Rough figures, taken from calculations and perturbed at random

The complex formed by Al incorporated on the Hf sublattice and In incorporated on the Hf sublattice in monoclinic hafnium oxide (space group #14) was studied in approximate HSE06 (remark: the host may rearrange around Al_Hf–In_Hf(+1); a lower state of Al_Hf–In_Hf(+1) may be missing; the host may rearrange around Al_Hf–In_Hf(0)), where its (+/0) CTL above the VBM equals 1.5 eV. The complex formed by S incorporated on the C sublattice and S incorporated on the C sublattice in 4H-silicon carbide was studied in approximate HSE06, where its (3+/2+) CTL below the CBM equals 1.14 eV.